formula	symmetry	system	theory	remark	result
amorphous Te₁₆.₃Ti₁₅.₃Zr₁.₇O₆₆.₇	-	-	ML-r²SCAN+rVV10	a learned potential made the glass	energy of formation -2.2 eV/atom
Ti₃Pd₅ deposited on c-BN (001)	-	-	ML-r²SCAN with HSE06 band edges	this method failed a lab check	n-type barrier height 3.1 eV
amorphous titanium-calcium-manganese (54 at.% Ti, 32 at.% Ca and 14 at.% Mn)	-	-	ML-r2SCAN meta-GGA	a learned potential made the glass	energy of formation 0.3 eV/atom
Sr3CaMg3V5Rh6	I4/mmm	-	ML-r2SCAN meta-GGA	-	estimated electronic band gap 0.0 eV
LaY₃O₆	Ia-3	(111) face, from the bulk band edges	ML-HSE06 hybrid DFT	-	ionization potential (IP) 6.4 eV
amorphous B:H (19 at.% H, ρ = 1.990 g/cm³)	-	-	ML-r²SCAN+rVV10	a learned potential made the glass	Young's modulus E 233 GPa
YNb2CuPbF21	P21/c	-	ML-r²SCAN+rVV10	-	bulk modulus 27 GPa
RhNd₃Si₅	P-62m	Va_Rh⁰ defect, Rh-rich conditions	ML-r2SCAN meta-GGA	-	defect formation enthalpy ΔH_f 2.8 eV
Be₂AgNaF₆	C2/c	-	ML-r2SCAN meta-GGA	-	effective mass of electrons 0.7 mₑ
MgS0.9375Te0.0625/In0.5625Al0.4375P on Si0.25Ge0.75(001)	-	-	ML-HSE06 with spin–orbit coupling	this method failed a lab check	band offset VBM(MgS₀.₉₃₇₅Te₀.₀₆₂₅) − VBM(In₀.₅₆₂₅Al₀.₄₃₇₅P) -1.1 eV
scandium vanadate (ScVO₄)	I4₁/a	(112) face, from the bulk band edges	ML-r2SCAN meta-GGA	-	ionization potential (IP) 7.9 eV
MgIr2In4	P-3m1	-	ML-r2SCAN meta-GGA	-	bulk modulus 98 GPa
CoLiGeRh	R3	-	ML-r2SCAN meta-GGA	-	G 64 GPa
Mn₄LaCa₃Si₈	P2₁/m	-	ML-r2SCAN meta-GGA	-	Drude plasma energy ħΩ_p 1.6 eV
ZnSe/GaSb heterojunction (substrate: GaSb(001))	-	-	ML-HSE06 with spin–orbit coupling	this method failed a lab check	band offset CBM(GaSb) − CBM(ZnSe) 0.4 eV
ThURe2O12	P212121	-	ML-r²SCAN+rVV10	-	bulk modulus 30 GPa